Machine-learning estimates, not calculations

Task: estimate the ML-estimated r2SCAN+rVV10 result for TiAlN$_2$(001) (P4/mmm) [rock salt (100)] with a Ta$_5$B$_6$(010) (Cmmm) overlayer.
Answer: interface separation energy 3.37 J/m²

Q: What does ML-estimated r2SCAN+rVV10 give for Sn(110) (I4$_1$/amd) with a HfRu(110) (Pm$\bar{3}$m) overlayer?
A: The interface separation energy is 2.57 J/m².

Task: estimate the ML-estimated r2SCAN+rVV10 result for CoGe(110) (C2/m) with a ZrC(100) (Fm$\bar{3}$m) overlayer.
Answer: interface separation energy 2.53 J/m²

Q: What does ML-estimated r2SCAN+rVV10 give for TbZn(111) (Pm$\bar{3}$m) with an YZn(110) (Pm$\bar{3}$m) overlayer?
A: The interface separation energy is 2.34 J/m².